Estimated by a model fitted to DFT

[estimated DFT (r2SCAN)] GaP in F-43m, O migration by the vacancy mechanism, zinc-blende, on P's site, paired with a vacancy of P, charge +2: migration barrier = 2.69 eV
[ML-predicted hybrid DFT (HSE06)] fluorite cerium(IV) oxide, Re substitutional on Ce next to an As substitutional on O (Re_Ce–As_O): binding energy Eb for Fermi energy at mid-gap (> 0 is attractive) = 1.34 eV
[surrogate hybrid DFT (HSE06)] ordered Hf0.5Zr0.5O2 in Pc, O vacancy defect next to a Ta substitutional on Zr (v_O–Ta_Zr), modeled as an ordered alloy (remark: shallow levels aren't counted): trap depth Ec − Et (3−/5−) = 0.07 eV
[ML-hybrid DFT (HSE06)] HfO2 in Pca21, Pd migration by the interstitial mechanism, polar orthorhombic, charge 0: migration barrier = 1.2 eV
[ML-DFT (r2SCAN)] Pt in Fm-3m, Ge migration by the vacancy mechanism, fcc, on Pt's site, paired with a vacancy of Pt: migration barrier = 0.96 eV
[ML-predicted hybrid DFT (HSE06)] germanium, H interstitial next to a substitutional O impurity (H_i–O_Ge) (remark: shallow levels aren't counted): trap level Et − Ev (+/−) = 0.53 eV
[surrogate DFT (r2SCAN)] orthorhombic yttrium trifluoride, Pt_i migration, q=0: migration barrier = 1.03 eV
[ML-predicted hybrid DFT (HSE06)] α-quartz SiO2 in P3221, Se on O's site next to Zn on Si's site (remark: shallow levels aren't counted): trap level Et − Ev (0/−) = 3.3 eV
[surrogate hybrid DFT (HSE06)] β-Si3N4 in P63/m, Se on N's site next to a vacancy of N (remark: shallow levels aren't counted): trap level Et − Ev (2−/3−) = 5.6 eV
[ML-hybrid DFT (HSE06)] 4H-carborundum in P6_3mc, Pt substitutional on C next to an In substitutional on C (Pt_C–In_C): binding energy Eb for In_C^- + Pt_C^0 -> (In_C–Pt_C)^- (> 0 is attractive) = 0.69 eV
[ML-hybrid DFT (HSE06)] tungstenite (tungsten disulphide) in P6_3/mmc, Ta substitutional on W next to a Na substitutional on W (Ta_W–Na_W) (remark: shallow levels aren't counted): trap level Et − Ev (2−/3−) = 1.22 eV
[ML-predicted DFT (r2SCAN)] NiSi in Pnma, Co migration by the vacancy mechanism, orthorhombic, on Si's site, paired with a vacancy of Si: migration barrier = 1.75 eV
[surrogate hybrid DFT (HSE06)] zircon-type hafnium orthosilicate, Ag_i migration, q=-1: migration barrier = 0.27 eV
[ML-estimated hybrid DFT (HSE06)] tetragonal zirconium oxide, Ti_i migration, q=0: migration barrier = 1.7 eV
[ML-hybrid DFT (HSE06)] zinc(II) selenide, P substitutional on Zn next to a Cl substitutional on Se (P_Zn–Cl_Se): binding energy Eb for Cl_Se^+ + P_Zn^- -> (Cl_Se–P_Zn)^0 (> 0 is attractive) = 1.12 eV
[surrogate hybrid DFT (HSE06)] zinc(II) oxide, F interstitial next to a Cu substitutional on Zn (F_i–Cu_Zn): binding energy Eb for Cu_Zn^0 + F_i^- -> (Cu_Zn–F_i)^- (> 0 is attractive) = 0.2 eV
[ML-hybrid DFT (HSE06)] alpha-aluminium oxide in R-3c, Na interstitial next to a Be substitutional on Al (Na_i–Be_Al) (remark: shallow levels aren't counted): trap level Et − Ev (+/0) = 0.77 eV
[surrogate DFT (r2SCAN)] GeO2 in P42/mnm, As migration by the interstitial mechanism, rutile, charge +5: migration barrier = 1.34 eV
[ML-estimated hybrid DFT (HSE06)] bixbyite scandium(III) oxide, Sc-vacancy-assisted migration of Sc-site Fe, q=-3: migration barrier = 2.31 eV
[ML-predicted hybrid DFT (HSE06)] magnesia, In substitutional on Mg next to a Cu substitutional on Mg (In_Mg–Cu_Mg): binding energy Eb for Cu_Mg^- + In_Mg^0 -> (Cu_Mg–In_Mg)^- (> 0 is attractive) = 0.24 eV
[ML-predicted DFT (r2SCAN)] zircon-type ZrSiO4, Cd_i migration, q=+2: migration barrier = 0.17 eV
[ML-estimated hybrid DFT (HSE06)] elemental silicon, Mn interstitial next to a substitutional As impurity (Mn_i–As_Si): binding energy Eb for Fermi energy at the valence band edge (> 0 is attractive) = -0.71 eV
[surrogate hybrid DFT (HSE06)] zinc-blende GaAs in F-43m, Cl on As's site next to P on Ga's site: binding energy Eb for Cl_As^0 + P_Ga^0 -> (Cl_As–P_Ga)^0 (> 0 is attractive) = 1.35 eV
[estimated hybrid DFT (HSE06)] A-type lanthanum(III) oxide, Na substitutional on La next to a N substitutional on O (Na_La–N_O) (remark: shallow levels aren't counted): trap level Et − Ev (2+/+) = 2.15 eV